Surrogate-model predictions for known or invented materials (not calculations).

According to ML-r²SCAN+rVV10, C7H6KF3N4O3P (P21) has an average electron effective mass of 12.6 m₀. At the ML-DFT (r2SCAN) level, Nb₅N₆ (#193) shows a bulk resistivity at room temperature of 149 μΩ cm. According to ML-DFT (r2SCAN), FePtAl₂ (001) (#59) has a vacuum work function of 4.65 eV. According to ML-hybrid DFT (HSE06), Mn₁₂H₈Cl₂O₄Ga (#43) has an estimated energy gap of 1.58 eV. According to ML-r²SCAN+rVV10, the hexagonal cadmium sulfide (0001)B/copper dialuminide (110) interface (remark: this method failed a lab check) has an ideal work of separation of 1.33 J/m2. At the ML-r²SCAN+rVV10 with HSE06 band edges level, the vanadium(110)–1L-MoSSe (S side down) interface (remark: this method failed a lab check) shows a φBn of 0.77 eV. At the ML-r²SCAN+U level, Zr₂Ti₃W₄O₁₉ (01-12) (#147) (from the bulk band edges) shows a VBM depth below vacuum of 4.84 eV. According to ML-r²SCAN with hybrid band edges, amorphous Si0.8Al0.2O1.9 on InAlAs2 (remark: a learned potential made the glass; this method failed a lab check) has a CBO (barrier for electrons) of 3.34 eV. According to ML-hybrid DFT (HSE06), Sn2OF5 (C2/m) has a clamped-ion dielectric permittivity ε(∞) of 2.77. According to ML-DFT (r2SCAN), Hf₂Sn₃SbCl₁₂F₅ (#150) has an effective hole mass of 2.30 m₀. According to ML-DFT (r2SCAN), InSiTaO₆ (#102) has an estimated energy gap of 3.16 eV. At the ML-RPBE level, the (110) surface of U2Gd (I4/mmm) shows an adsorption energy of CO calculated with the RPBE functional of -2.04 eV.